Calculated results with some random noise added

1. monoclinic HfO₂ (P2₁/c), (La_{Hf}–S_{O}) defect complex: approximate HSE06 (remark: a level of La_Hf–S_O may be missing) transition level (-/+) above Ev 2.3 eV
2. corundum (Al₂O₃), (F_{O}–F_{O}) defect complex: approximate HSE06 transition level (0/2+) above Ev 6.51 eV